Values estimated by a neural network for materials that may not exist

compound & space group & system & theory & remark & donor level (0/+) below E$_{c}$ [eV] \\
\hline
Sr$_{3}$In$_{2}$P$_{4}$ & C2/c & In$_{\mathrm{P}}$ & ML-DFT-HSE06 & further charges may be stable & 1.3 \\
ordered Sr$_{0.8}$Ca$_{0.2}$O & I4/m & Y$_{\mathrm{Sr}}$ & ML-DFT-HSE06 & further charges may be stable & 0.0 \\
Cd$_{2}$GeP$_{4}$ & Pnma & O$_{\mathrm{P}}$ & ML-DFT-HSE06 & further charges may be stable & 0.5 \\
LaMg$_{3}$Bi$_{3}$ & R-3 & Zr$_{\mathrm{La}}$ & ML-DFT-HSE06 & further charges may be stable & 0.6 \\
Sc$_{2}$O$_{3}$ (scandium sesquioxide) & Ia-3 & Cl$_{\mathrm{O}}$ & ML-r2SCAN with HSE06 band edges & further charges may be stable & 0.7 \\
La3FeInS7 & P63 & Zr on La's site & ML-r2SCAN with HSE06 band edges & further charges may be stable & 0.7 \\
Fe$_{8}$Te$_{9}$W$_{3}$O$_{48}$ & P-1 & W$_{\mathrm{Fe}}$ & ML-DFT-HSE06 & further charges may be stable & 0.5 \\
delta-lanthanum metaborate & - & Mg$_{\mathrm{La}}$ & ML-r2SCAN with HSE06 band edges & further charges may be stable & 6.4 \\
Ca3Cu2Zn2As4 & P-3m1 & Ni on Zn's site & ML-r2SCAN with HSE06 band edges & further charges may be stable & 0.9 \\
HfS$_{2}$ (hafnium(IV) sulfide) & R-3m & F$_{\mathrm{S}}$ & ML-r2SCAN+rVV10 with HSE06 band edges & further charges may be stable & 0.0 \\
AgInS$_{2}$ (silver indium disulfide) & Pna2$_{1}$ & H$_{\mathrm{i}}$ & ML-r2SCAN with HSE06 band edges & further charges may be stable & 0.0 \\
YTa$_{3}$O$_{9}$ & C2/m & Br$_{\mathrm{O}}$ & ML-DFT-HSE06 & further charges may be stable & 0.0 \\